ML-r2SCAN+rVV10 gives ruthenium dissolved at low concentration in antimony (R-3m, no. 166) a heat of solution from its element of 1.32 eV. ML-r2SCAN+rVV10 with HSE06 band edges predicts that the point defect Cd_Ge in CdGeS3 (P21/c, no. 14) (remark: further charges may be stable) has a transition level above valence band (+1/0) of 0.70 eV. ML-r2SCAN with HSE06 band edges gives V on Mg's site in MgO (Fm-3m) (remark: further charges may be stable) a transition level above valence band (0/-1) of 6.20 eV. ML-DFT-HSE06 gives the point defect Sn_Al in Cu2FeAlO4 (P-3m1, no. 164) (remark: further charges may be stable) a transition level above valence band (+1/0) of 1.88 eV. ML-r2SCAN+rVV10 gives the (103) surface of RbK2OI (P4/mmm) a surface energy of 0.35 J/m2. ML-r2SCAN+rVV10 with HSE06 band edges gives the WSe2 monolayer/CuZn(110) interface (remark: this method failed a lab check) an electron barrier of 0.66 eV. an ML model of the study of a defect (r2SCAN, against HSE06's band edges) predicts that the point defect Ga_i in ordered Ba1.2Sr0.8TiS4 (I4/mmm, no. 139) (remark: further charges may be stable) has a defect's formation energy in mid-gap, under the growth that favours it of -0.12 eV. an ML model of the study of adsorption in HSE06+D4 (starting from r2SCAN's structures) gives LaHf2Cu3(001) surface (I-4m2, no. 119) an adsorption energy of HCOO by HSE06+D4 of -3.70 eV. ML-r2SCAN+rVV10 gives Bi(0001) deposited on CeO2(111) (fluorite type) (remark: this method failed a lab check) a work of separation of 0.38 J/m². ML-DFT-r2SCAN gives Y3Ta3OsIr4RhSb6(110) surface (Pmm2, no. 25) a work function of 3.89 eV. ML-DFT-r2SCAN gives Mg and W on each other's sites in MgWO4 (P2/c) (charge: 0) an energy to exchange two nearby atoms of 4.51 eV. ML-HSE06+SOC predicts that In0.5625Al0.4375As/MgS0.375Se0.625 on InP(001) (remark: this method failed a lab check) has a hole barrier from the first layer into the second of 1.79 eV.